Estimated by a model fitted to DFT

Calculations on a complex of a Sb atom occupying a Ge site and interstitial Ge in diamond-cubic Ge with ML-HSE06 (remark: shallow levels aren't counted) yield a +1/0 level, VBM-referenced of 0.69 eV.
With estimated HSE06, we obtain for a single Sn atom replacing C as a nearest neighbour of the Si_C substitutional defect in diamond a binding energy of the pair in charge state +1 of -2 eV.
With surrogate HSE06, we obtain for Te on P's site next to Ti on Ga's site in zinc-blende GaP (remark: shallow levels aren't counted) a ε(+1/0) above the valence band maximum of 1.35 eV.
With estimated HSE06, we obtain for interstitial Ag diffusion in HfO2 (Pca21) (polar orthorhombic, charge +2) a diffusion barrier of 1.73 eV.
With ML-predicted HSE06, we obtain for a C_O substitution next to Nb substituting for Si in sinoite (Si2N2O) a binding energy (Fermi level at the conduction band's bottom) of -0.91 eV.
Calculations on the nearest-neighbour pair of Li at an interstitial site and interstitial H in rutile SnO2 (P42/mnm) with ML-predicted HSE06 yield a binding energy, neutral complex from neutral partners of -0.24 eV.
Calculations on interstitial Sr with charge +2 in zircon, ZrSiO4 with surrogate HSE06 yield a migration barrier of 0.45 eV.
Calculations on the nearest-neighbour pair of the V_La defect and K substituting for La in hexagonal La2O3 (P-3m1) with estimated HSE06 (remark: shallow levels aren't counted) yield a E(0/-1) − E_VBM of 1.05 eV.
With surrogate HSE06, we obtain for the Al vacancy adjacent to a single Na interstitial in wurtzite AlN a Fermi-level-dependent binding energy at the conduction band's bottom of 3.6 eV.
With surrogate r2SCAN, we obtain for Cl in interstitial configuration carrying total charge +3 in InP (F-43m) (zinc-blende) a rate-limiting migration barrier of 1.5 eV.
Calculations on F on N's site next to F on N's site in BN (F-43m) with estimated HSE06 yield a binding energy (positive if they attract) (F_N(+1) + F_N(+1) → F_N–F_N(+2)) of 0.79 eV.
With ML-predicted HSE06, we obtain for the first-neighbour pair formed by the Ag-on-Si substitution and K at a site normally held by Si in diamond cubic Si a defect-pair binding energy for Ag_Si(0) + K_Si(0) → Ag_Si–K_Si(0) of 2.49 eV.